Values estimated by a neural network for materials that may not exist.

At the ML-r2SCAN+rVV10 level, cubic HfO2(111) on a HfO2(010) (Pbca) substrate, lattice match 2 (remark: this method failed a lab check) shows a work of separation of 3.0 J/m².

According to ML-r2SCAN+rVV10, monolayer Bi2Te3 on Pt(100) has a unrelaxed work of separation of 2.5 J/m².

At the ML-DFT (r2SCAN) level, the (10-14) surface plane of Zr2NiAs2 (space group P63/mmc, hexagonal) shows a work function of 3.9 eV.

At the ML-DFT (r2SCAN) level, a-GeSiSbSe (atomic ratio Ge:Si:Sb:Se = 58:10:10:22) (remark: a learned potential made the glass) shows a static dielectric constant of 21.

At the ML-DFT (r2SCAN) level, a neutral carbon vacancy in Eu2CBi (space group Cc, monoclinic) (C-rich) shows a formation energy of 1.5 eV.

At the ML-r2SCAN with HSE06's shift level, a-Si22Ge4.7Zr3.7Ti3O66.7 (remark: a learned potential made the glass; this method failed a lab check) shows an estimated Tauc gap of 5.1 eV.

According to ML-DFT (r2SCAN), the (20-21) surface plane of La2HfO4 (space group P63/mmc, hexagonal) has a work function of 2.7 eV.

At the ML-DFT (r2SCAN) level, Pd alloyed with Se (T = 500 K) shows a free energy of segregation to grain boundaries of -0.8 eV.

At the ML-G0W0 with spin-orbit coupling level, Ca2Sn (space group Pnma, orthorhombic) shows an estimated band gap of 0.6 eV.

According to ML-r2SCAN+rVV10, Rb2GeP2 (space group Ibam, orthorhombic) has a mean electron effective mass of 1.3 electron masses.

According to ML-DFT (r2SCAN), BaCaMgF6 (space group Imma, orthorhombic) has a shear modulus of 32 GPa.

According to ML-r2SCAN+rVV10, Hf-ended HfB2(0001) covered by Pt(111) (remark: this method failed a lab check) has a work of separation of 6.1 J/m².